Estimated by a model fitted to DFT

Q: What does surrogate r2SCAN+rVV10 give for a TiAl(101)/anti-CdI2-type Ta₂C(0001) stack (remark: this method has passed no lab check, and failed one on pairs that react)?
A: The W_sep is 4.5 J m-2.

Q: What does surrogate r2SCAN+rVV10 give for P4/nmm InBi(001) on P63/m Nb3Se4(10-10)?
A: The W_sep is 0.83 J m-2.

Q: What does surrogate r2SCAN+rVV10 give for an Y(0001)/rock salt-type ScN(001) stack (remark: this method failed its lab check)?
A: The W_sep is 1.72 J m-2.

Q: What does surrogate r2SCAN+rVV10 give for tetragonal TaP(001)/trigonal Mg₃Sb₂(0001) (remark: this method failed a lab check: work of separation)?
A: The W_sep is 2.5 J m-2.

Task: estimate the surrogate r2SCAN+rVV10 result for cubic CoSi(110)/β-DyH₂(110).
Answer: W_sep 1.97 J m-2

Task: estimate the surrogate r2SCAN+rVV10 result for trigonal Sb₂Te(0001)/tetragonal BiOF(001) (remark: this method failed a lab check: work of separation).
Answer: W_sep 0.28 J m-2

Task: estimate the surrogate r2SCAN+rVV10 result for fcc Cu(110)/TaN(11-20) (P-6m2).
Answer: W_sep 3.12 J m-2

Task: estimate the surrogate r2SCAN+rVV10 result for hexagonal TaB₂(10-11)/orthorhombic TaVO₅(100) (remark: this method failed a lab check: work of separation).
Answer: W_sep 0.66 J m-2

Q: What does surrogate r2SCAN+rVV10 give for cubic YSe(100)/tetragonal BaZrN₂(001) (remark: this method failed a lab check: work of separation)?
A: The W_sep is 1.26 J m-2.

Task: estimate the surrogate r2SCAN+rVV10 result for Cmcm ScGe2(010) on Pm-3n Nb3Pt(111).
Answer: W_sep 3.83 J m-2

Task: estimate the surrogate r2SCAN+rVV10 result for tetragonal ZrS(001)/orthorhombic TiSi(210).
Answer: W_sep 1.18 J m-2

Q: What does surrogate r2SCAN+rVV10 give for cubic Mg₂Si(110)/t-HfO₂(100)?
A: The W_sep is 1.51 J m-2.